# Properties predicted by machine learning for possibly hypothetical materials

compound & space group & functional & modulus of rigidity [GPa] \\
\hline
Cu$_{9}$MgO$_{15}$ & No. 2 & ML-r²SCAN+rVV10 & 48 \\
ordered La$_{3}$In$_{1.5}$Ga$_{0.5}$ & No. 11 & ML-r2SCAN & 18 \\
Cd$_{3}$Cu$_{3}$As$_{4}$O$_{16}$ & No. 2 & ML-r²SCAN+U & 35 \\
LiKSe & No. 129 & ML-r2SCAN & 16 \\
Ni$_{5}$Cs$_{6}$F$_{16}$ & No. 64 & ML-r2SCAN & 18 \\
MoY$_{2}$O$_{6}$ & No. 19 & ML-r²SCAN+U & 59 \\
ordered Al$_{1.5}$Ga$_{0.5}$ZnGeAs$_{4}$ & No. 82 & ML-r2SCAN & 44 \\
PtUSe & P4/nmm & ML-r²SCAN+rVV10 & 35 \\
CaLa3MgAlO8 & Amm2 & ML-HSE06 & 92 \\
Rb2SiSe4 & C2/m & ML-r²SCAN+rVV10 & 8 \\
Ti4MoBi & C2/m & ML-r2SCAN & 59 \\
K3Ba4La8Pd30Rh15 & Amm2 & ML-r2SCAN & 35 \\
Au$_{6}$Ag$_{3}$ReInMn$_{3}$Mg$_{2}$ & No. 99 & ML-r2SCAN & 33 \\
Ru$_{2}$GaCu$_{6}$O$_{12}$ & No. 12 & ML-r2SCAN & 49 \\
SnAlPt$_{6}$ & No. 200 & ML-r2SCAN & 77 \\
GaPd$_{2}$Hf$_{2}$Sb & No. 122 & ML-r2SCAN & 60 \\
Zr8Co & P3m1 & ML-r2SCAN & 31 \\
NbTiMg$_{2}$N$_{4}$ & No. 166 & ML-r2SCAN & 165 \\
NaLu4Cu3Te2Pd2O10 & Pmna & ML-r2SCAN & 41 \\
Bi$_{4}$Ag$_{2}$YLa & No. 99 & ML-r²SCAN+rVV10 & 29 \\
Rh$_{4}$Pd$_{4}$Ti & No. 139 & ML-r2SCAN & 93 \\
Cr$_{3}$Ti$_{3}$Rb$_{2}$O$_{13}$ & No. 15 & ML-r2SCAN & 46 \\
IrCoCr$_{2}$ & No. 139 & ML-r2SCAN & 98 \\
Cu$_{3}$B$_{2}$O$_{6}$ & No. 189 & ML-r²SCAN+U+rVV10 & 33 \\
SrZnCoGe2 & I-4m2 & ML-r2SCAN & 48 \\
Ti$_{2}$Li$_{6}$GeB$_{4}$ & No. 12 & ML-r²SCAN+rVV10 & 45 \\
Ni$_{9}$Li$_{4}$Ba$_{3}$Cs$_{18}$Sb$_{6}$P$_{16}$ & No. 63 & ML-r2SCAN & 11 \\
Ir$_{5}$La$_{8}$Ba & No. 12 & ML-r2SCAN & 14 \\
Ni$_{4}$YCaSi$_{4}$ & No. 123 & ML-r2SCAN & 69 \\
TiMg$_{7}$Cd$_{24}$O$_{32}$ & No. 8 & ML-r2SCAN & 25 \\
Pd$_{6}$CoRu & No. 225 & ML-r2SCAN & 73 \\
MgSc$_{4}$Te & No. 62 & ML-r2SCAN & 33 \\